compound & theory & remark & φ$_{Bn}$ [eV] \\
\hline
Nb$_{5}$Se$_{4}$(110) [I4/m]/LaCuOS(001) [P4/nmm] contact & ML-r2SCAN+rVV10 with HSE06 band edges & this method failed a lab check & 1.83 \\
P6/mmm SrPd5(10-10) on P63/mmc Na3P(0001) & ML-r2SCAN+rVV10 with HSE06 band edges & this method failed a lab check & 0.19 \\
Sc$_{2}$C(01$\bar{1}$1) [P$\bar{3}$m1]/CaAgAs(10$\bar{1}$0) [P$\bar{6}$2m] contact & ML-r2SCAN+rVV10 with HSE06 band edges & this method failed a lab check & -0.10 \\
Nb$_{3}$Se$_{4}$(10$\bar{1}$0) [P6$_{3}$/m]/Rb$_{2}$Te(110) [Fm$\bar{3}$m] contact & ML-r2SCAN+rVV10 with HSE06 band edges & this method failed a lab check & 0.91 \\